Surrogate-model predictions

Pb(111) [Fm$\bar{3}$m] deposited on LaRh$_2$(111) [Fd$\bar{3}$m]
functional: ML-predicted r²SCAN+rVV10
ideal work of separation: 2.3 J m-2

P21/m Pt6Si5(001) on P-3m1 Nd2O2S(0001)
functional: ML-predicted r²SCAN+rVV10
remark: this method failed a lab check: work of separation
ideal work of separation: 1.5 J m-2

Mg$_2$V$_2$O$_7$(001) [P$\bar{1}$] deposited on SrMg$_2$Bi$_2$(0001) [P$\bar{3}$m1]
functional: ML-predicted r²SCAN+rVV10
ideal work of separation: 0.8 J m-2

V$_2$AlC(0001) [P6$_3$/mmc] deposited on LuPd(111) [Pm$\bar{3}$m]
functional: ML-predicted r²SCAN+rVV10
ideal work of separation: 3.5 J m-2